These calculated values have been blurred a little, so none is exact.

Within approximate r²SCAN, the free energy of grain boundary segregation for Na in Ti at 800 K comes to -0.2 eV.
The approximate r²SCAN result for the free energy of grain boundary segregation of Ge in Co at 700 K is -0.31 eV.
Based on approximate r²SCAN, the free energy of grain boundary segregation for the Ni impurity in Rh at T = 450 K is estimated at about -0.23 eV.
With exchange and correlation described by approximate r²SCAN, the free energy of grain boundary segregation for the As impurity in Au at T = 500 K is about -0.38 eV.
Approximate r²SCAN predicts the free energy of grain boundary segregation for Bi in Al at 700 K to be about -1.06 eV.
Within the approximate r²SCAN approximation, the free energy of grain boundary segregation for the Ca impurity in Rh at T = 800 K takes the value about -1.3 eV.
Going by approximate r²SCAN, the free energy of grain boundary segregation for the Na impurity in Mo at T = 550 K should be about -1.2 eV.
The free energy of grain boundary segregation obtained with approximate r²SCAN for I in Ta at 650 K is about -1.06 eV.
With the approximate r²SCAN functional, the free energy of grain boundary segregation for Ir solute in hcp Co at 750 K works out to -0.2 eV.
With approximate r²SCAN, the free energy of grain boundary segregation for the P impurity in Cu at T = 500 K is -0.8 eV.
Entry for the Sc impurity in Ir at T = 750 K: approximate r²SCAN free energy of grain boundary segregation = about -0.39 eV.
Density functional theory with approximate r²SCAN puts the free energy of grain boundary segregation for the Os impurity in Au at T = 900 K at -0.20 eV.
According to approximate r²SCAN, the free energy of grain boundary segregation for the Te impurity in Cu at T = 800 K equals -0.9 eV.
For Sn in Ni at 400 K, the approximate r²SCAN free energy of grain boundary segregation is about -0.6 eV.
Here the free energy of grain boundary segregation for vanadium in hcp Co at 850 K is given by approximate r²SCAN as -0.1 eV.
Q: What is the approximate r²SCAN free energy of grain boundary segregation for Au in W at 450 K? A: -1.92 eV.
Estimated free energy of grain boundary segregation for the As impurity in Mo at T = 700 K (approximate r²SCAN): -1.20 eV.
